CdTe/Cd0.3125Mg0.6875S0.125Te0.875 on CdTe(001) by ML-HSE06 + spin-orbit coupling (remark: this method failed a lab check) → electron barrier from the first layer into the second 0.48 eV
junction between In0.25Ga0.75As0.5Sb0.5 and In0.25Ga0.75As0.3125Sb0.6875, coherently strained to (001)-oriented Al0.25Ga0.75Sb by ML-HSE06 + spin-orbit coupling (remark: this method failed a lab check) → electron barrier from the first layer into the second 0.11 eV
Al0.75Ga0.25As0.25Sb0.75/Al0.5625Ga0.4375Sb on In0.25Al0.75Sb(001) by ML-HSE06 + spin-orbit coupling (remark: this method failed a lab check) → electron barrier from the first layer into the second 0.12 eV
Al0.9375Ga0.0625As0.625Sb0.375/In0.375Al0.625As0.75Sb0.25 on In0.6875Ga0.3125As(001) by ML-HSE06 + spin-orbit coupling (remark: this method failed a lab check) → electron barrier from the first layer into the second -0.13 eV
Hg0.25Cd0.75Se/In0.4375Ga0.5625As0.3125Sb0.6875 on GaSb(001) by ML-HSE06 + spin-orbit coupling (remark: this method failed a lab check) → electron barrier from the first layer into the second 0.45 eV
Ge0.875Sn0.125/Si0.3125Ge0.5625Sn0.125 on Ge(001) by ML-HSE06 + spin-orbit coupling (remark: this method failed a lab check) → electron barrier from the first layer into the second 0.09 eV
junction between Al0.625Ga0.375Sb and In0.6875Ga0.3125As, coherently strained to (001)-oriented GaSb by ML-HSE06 + spin-orbit coupling (remark: this method failed a lab check) → electron barrier from the first layer into the second -1.35 eV
Al0.125Ga0.875As0.5P0.5/Al0.5625Ga0.4375As on GaAs(001) by ML-HSE06 + spin-orbit coupling (remark: this method failed a lab check) → electron barrier from the first layer into the second 0.07 eV
InP/InAs0.75P0.25 on InP(110) by ML-HSE06 + spin-orbit coupling (remark: this method failed a lab check) → electron barrier from the first layer into the second -0.28 eV
Si/Si0.875Ge0.03125Sn0.09375 on Si0.5Ge0.5(001) by ML-HSE06 + spin-orbit coupling (remark: this method failed a lab check) → electron barrier from the first layer into the second 0.24 eV
junction between In0.8125Al0.1875P and Hg0.25Zn0.5Cd0.25Se, coherently strained to (001)-oriented InP by ML-HSE06 + spin-orbit coupling (remark: this method failed a lab check) → electron barrier from the first layer into the second -0.60 eV
junction between AlSb and InAs0.875Sb0.125, coherently strained to (001)-oriented In0.25Ga0.75Sb by ML-HSE06 + spin-orbit coupling (remark: this method failed a lab check) → electron barrier from the first layer into the second -1.45 eV
junction between Zn0.1875Cd0.8125Se and GaAs, coherently strained to (110)-oriented InP by ML-HSE06 + spin-orbit coupling (remark: this method failed a lab check) → electron barrier from the first layer into the second 0.01 eV
junction between InP0.8125Sb0.1875 and GaSb, coherently strained to (001)-oriented AlSb by ML-HSE06 + spin-orbit coupling (remark: this method failed a lab check) → electron barrier from the first layer into the second 0.47 eV
junction between In0.3125Al0.6875As0.375P0.625 and In0.5625Ga0.4375As, coherently strained to (001)-oriented In0.5625Ga0.4375As0.3125P0.6875 by ML-HSE06 + spin-orbit coupling (remark: this method failed a lab check) → electron barrier from the first layer into the second -0.57 eV
junction between AlAs0.5P0.5 and GaAs, coherently strained to (001)-oriented InP by ML-HSE06 + spin-orbit coupling (remark: this method failed a lab check) → electron barrier from the first layer into the second -0.14 eV
junction between In0.3125Al0.6875As0.875P0.125 and Al0.9375Ga0.0625As0.375Sb0.625, coherently strained to (110)-oriented InAs by ML-HSE06 + spin-orbit coupling (remark: this method failed a lab check) → electron barrier from the first layer into the second 0.62 eV
junction between Si0.125Ge0.875 and Zn0.125Mg0.875S0.0625Se0.9375, coherently strained to (001)-oriented GaAs by ML-HSE06 + spin-orbit coupling (remark: this method failed a lab check) → electron barrier from the first layer into the second 0.23 eV
junction between In0.1875Ga0.8125N and In0.0625Al0.1875Ga0.75N, coherently strained to (0001)-oriented GaN by ML-HSE06 + spin-orbit coupling (remark: this method failed a lab check) → electron barrier from the first layer into the second 0.56 eV
junction between In0.875Ga0.125As0.8125P0.1875 and MgSe, coherently strained to (110)-oriented InP by ML-HSE06 + spin-orbit coupling (remark: this method failed a lab check) → electron barrier from the first layer into the second 1.05 eV
junction between In0.1875Al0.8125P and In0.1875Al0.8125As0.6875Sb0.3125, coherently strained to (110)-oriented GaAs0.25Sb0.75 by ML-HSE06 + spin-orbit coupling (remark: this method failed a lab check) → electron barrier from the first layer into the second 0.58 eV
junction between GaAs0.1875P0.8125 and In0.3125Al0.25Ga0.4375As0.8125Sb0.1875, coherently strained to (001)-oriented GaAs by ML-HSE06 + spin-orbit coupling (remark: this method failed a lab check) → electron barrier from the first layer into the second -0.09 eV
junction between CdSe and In0.625Ga0.375As0.6875Sb0.3125, coherently strained to (001)-oriented InP by ML-HSE06 + spin-orbit coupling (remark: this method failed a lab check) → electron barrier from the first layer into the second 0.09 eV
Al0.25Ga0.75P/Al0.9375Ga0.0625As0.6875P0.3125 on GaAs(001) by ML-HSE06 + spin-orbit coupling (remark: this method failed a lab check) → electron barrier from the first layer into the second 0.01 eV
junction between MgS0.5625Se0.4375 and Al0.5625Ga0.4375As0.4375Sb0.5625, coherently strained to (001)-oriented GaAs by ML-HSE06 + spin-orbit coupling (remark: this method failed a lab check) → electron barrier from the first layer into the second -0.05 eV
junction between In0.125Al0.0625Ga0.8125Sb and MgTe, coherently strained to (001)-oriented CdTe by ML-HSE06 + spin-orbit coupling (remark: this method failed a lab check) → electron barrier from the first layer into the second 1.24 eV
junction between In0.875Ga0.125As and AlAs0.125Sb0.875, coherently strained to (001)-oriented InAs by ML-HSE06 + spin-orbit coupling (remark: this method failed a lab check) → electron barrier from the first layer into the second 1.34 eV
junction between CdS0.125Se0.5625Te0.3125 and In0.0625Al0.9375Sb, coherently strained to (110)-oriented MgS0.5Te0.5 by ML-HSE06 + spin-orbit coupling (remark: this method failed a lab check) → electron barrier from the first layer into the second 0.98 eV
InAs0.75P0.25/In0.5Ga0.5As0.1875P0.8125 on MgS(001) by ML-HSE06 + spin-orbit coupling (remark: this method failed a lab check) → electron barrier from the first layer into the second 0.57 eV
In0.125Al0.875P/GaAs0.3125P0.6875 on GaAs(001) by ML-HSE06 + spin-orbit coupling (remark: this method failed a lab check) → electron barrier from the first layer into the second 0.37 eV
junction between Ge and Si0.3125Tl0.6875, coherently strained to (001)-oriented Si0.25Ge0.75 by ML-HSE06 + spin-orbit coupling (remark: this method failed a lab check) → electron barrier from the first layer into the second -0.36 eV
junction between GaAs0.625Sb0.375 and Zn0.875Mg0.125S0.3125Te0.6875, coherently strained to (001)-oriented GaAs by ML-HSE06 + spin-orbit coupling (remark: this method failed a lab check) → electron barrier from the first layer into the second 0.32 eV